Surrogate-model predictions

surrogate HSE06 predicts that In_Hf-La_Hf in monoclinic HfO2 (remark: shallow levels aren't counted) has a (0/2-) level relative to the valence band maximum of 1.31 eV.